Estimated by a model fitted to DFT

Task: estimate the surrogate r2SCAN+rVV10 result for Sr3BiN (110)/K2UO4 (001).
Answer: work of separation 0.66 J/m²

Task: estimate the surrogate r2SCAN+rVV10 result for Ga (010)/Ti-terminated CaTiO3 (010) (orthorhombic perovskite type) (remark: this method failed a lab check: a work of adhesion's change between two substrates).
Answer: work of separation 0.89 J/m²

Q: What does surrogate r2SCAN+rVV10 give for I-42d CuGaSe2(110) on Fddd Sc2Se3(001)?
A: The work of separation is 1.04 J/m².

Task: estimate the surrogate r2SCAN+rVV10 result for Pt2Si (112)/BAs (110) (remark: this method failed a lab check: work of separation).
Answer: work of separation 1.97 J/m²